Approximate values: calculated results with some random noise added.

For the nitrogen-vacancy pair (N_O–V_Sc) in cubic Sc₂O₃ (Ia3̄), approximate hybrid DFT (HSE06) gives the metastable (2-/3-) CTL below the CBM as about 3.14 eV.
The approximate DFT (r2SCAN) number for the (+/0) CTL above the VBM of the fluorine-vacancy pair (F_O–V_Ga) in β-Ga₂O₃ is about 0.13 eV.
Applied to vacancy-assisted diffusion of substitutional fluorine on oxygen sites in α-quartz GeO₂ (P3₁21, q = +3) (remark: The guest and the vacancy have formal charges of one sign, so they may repel, and be kept together only by the definition; In r2SCAN a form with the empty site further from the guest, or the host further rearranged, lies up to 0.2 eV below the lowest compact form), approximate hybrid DFT (HSE06) gives the Em along [0 0 1] as about 2.57 eV.
With exchange and correlation described by approximate HSE06 (Ansatz, on a learned potential's structure, coarse mesh), the ΔE_seg per defect for a Σ5(210) grain boundary in Cu with C in hole 1, in a 2-fold cell is about -0.63 eV.
Property: (4-/5-) CTL below the CBM; system: the lanthanum-tantalum pair (La_Hf–Ta_Hf) in ordered Hf₀.₅Zr₀.₅O₂ (Pc, an ordered alloy) (remark: some electrons of La_Hf–Ta_Hf(-4) may be the host's own; some electrons of La_Hf–Ta_Hf(-5) may be the host's own; La_Hf–Ta_Hf(-5) may not be converged); approximate hybrid DFT (HSE06) value: 0.25 eV.
Next is hexagonal GaS(0001)/tetragonal CuInTe₂(001), where approximate r2SCAN+rVV10 with HSE06 band edges puts the CBO (GaS − CuInTe₂) at 0.8 eV.
Turning to the Li interstitial at the interface between GaP and the Si(001) substrate (1.69×10¹⁴ per cm²), the approximate DFT (r2SCAN) E_seg (relative to bulk GaP) amounts to about -0.4 eV.
